Rough figures, taken from calculations and perturbed at random

- monoclinic HfO2 [P21/c], first-neighbour pair formed by a single C atom replacing O and Nb on the Hf sublattice: approximate HSE06 binding energy (positive if they attract) (between neutral defects) 2.06 eV
- hexagonal GaN, Cd_Ga-F_N complex: approximate HSE06 charge-conserving binding energy for Cd_Ga(-1) + F_N(0) → Cd_Ga–F_N(-1) 0.34 eV